Ba4SrHf3S3O8 (space group P1) | ML-r2SCAN | effective mass of holes: 1.4 m_e
interface of Zn₀.₁₂₅Cd₀.₈₇₅Se₀.₆₂₅Te₀.₃₇₅ with Hg₀.₃₁₂₅Cd₀.₆₈₇₅Se₀.₁₂₅Te₀.₈₇₅ on MgTe(001) | ML-HSE06 + spin-orbit coupling (remark: this method failed a lab check) | barrier height for holes going from Zn₀.₁₂₅Cd₀.₈₇₅Se₀.₆₂₅Te₀.₃₇₅ to Hg₀.₃₁₂₅Cd₀.₆₈₇₅Se₀.₁₂₅Te₀.₈₇₅: -0.3 eV
arsenic in platinum at 650 K | ML-r2SCAN | intergranular segregation free energy: -0.7 eV
amorphous 69.3SiO₂·23.5Ta₂O₅·7.2Y₂O₃ | ML-r2SCAN (remark: a learned potential made the glass) | energy of formation per atom: -3.0 eV/atom
YPtGe (space group Pmmm), (100) surface | ML-r2SCAN | surface energy per unit area: 1.5 J m⁻²
monoclinic Sr₃Fe₃Cl₅F₁₀ (space group P2₁/c) | ML-r2SCAN+U and HSE06 | ε(0): 10
CaSnO3 (space group Pnma) | ML-r2SCAN, without spin-orbit coupling, over all directions | effective mass of electrons: 0.4 m_e
Au3CrSb2 (space group I4/mmm), (110) surface | ML-r2SCAN | vacuum work function: 4.6 eV
monoclinic GdNiB₃O₇ (space group C2/c) | ML-r2SCAN | shear modulus: 108 GPa
rhombohedral FeSb₃(PO₄)₆ (space group R3), at 300 K | ML-r2SCAN+U | κL (isotopically pure): 1.8 W/m·K
tetragonal Na₄Fe₂As₃N (space group I4/mmm) | ML-HSE06 | estimated energy band gap: 0.0 eV
monoclinic Sr₃CaHf₄O₁₂ (space group Pm) | ML-r2SCAN | κL (avg., isotopically pure, 300 K, r2SCAN-BTE): 4 W/m·K